| formula | space group | method | shear modulus [GPa] |
|---|---|---|---|
| Ba2 Pt1 Sr7 | Fm$\bar{3}$m | ML-r2SCAN meta-GGA | 7.6 |
| Ru2Rh5Pt2 | P-1 | ML-r2SCAN meta-GGA | 152 |
| Ag3 Mn1 Ru1 Sc1 | P4mm | ML-r2SCAN meta-GGA | 45.1 |
| Ti6Ga3Ru2Rh7 | Amm2 | ML-r2SCAN meta-GGA | 97 |